ML estimates for materials that may not exist (not simulated directly):

ML-r²SCAN+rVV10 run on InSe2 (space group C2/m), at 300 K finished: lattice thermal conductivity without isotope scattering = 3.3 W/m·K
an ML model of a dielectric-dependent hybrid+SOC run on PbTiO3/LaInO3 heterojunction on BaSn0.25Ti0.75O3(001) (remark: this method failed a lab check) finished: CBO (second layer relative to the first layer) = 1.61 eV
ML-r²SCAN with HSE06 band edges run on orthorhombic AcSr2NbN4 (space group Pmn2_1, no. 31), V_N (remark: further charges may be stable) finished: charge-state transition level (+1/0) referenced to the VBM = 2.34 eV
ML-DFT-r2SCAN run on tetragonal Ca5PdGe2 (space group I4/mcm, no. 140) finished: ΔH_f = -0.63 eV atom⁻¹